# Surrogate-model predictions for known or invented materials

Calculations on Ca on Ba's site in Ba4Sn3O10 [I4/mmm] with ML-HSE06 (remark: further charges may be stable) yield a transition level above valence band (+1/0) of 0.4 eV.
With ML-HSE06, we obtain for Co on Al's site in Al4C2SeS [I-4] (remark: further charges may be stable) a transition level above valence band (+1/0) of 0.3 eV.
Calculations on a N(O) center in NaLi3SiO4 [I4_1/a] with ML-HSE06 (remark: further charges may be stable) yield a transition level above valence band (+1/0) of 1.5 eV.
With ML-r2SCAN with HSE06 band edges, we obtain for a N(O) center in ZnO (zinc(II) oxide) [P6_3mc] (remark: further charges may be stable) a transition level above valence band (+1/0) of 0.6 eV.
With ML-HSE06, we obtain for a Cr(Zn) center in ordered ZnSiAs1.5P0.5 [C2] (remark: further charges may be stable) a transition level above valence band (+1/0) of 0.2 eV.
Calculations on N vacancy in P3N5 [C2/c] with ML-HSE06 (remark: further charges may be stable) yield a transition level above valence band (+1/0) of 1.8 eV.
Calculations on a Te(Bi) center in high-temperature monoclinic bismuth(III) phosphate with ML-r2SCAN with HSE06 band edges (remark: further charges may be stable) yield a transition level above valence band (+1/0) of 2.8 eV.
With ML-r2SCAN with HSE06 band edges, we obtain for a Nb(Hf) center in ordered Hf0.25Zr0.75O2 [I-42m] (remark: further charges may be stable) a transition level above valence band (+1/0) of 4.0 eV.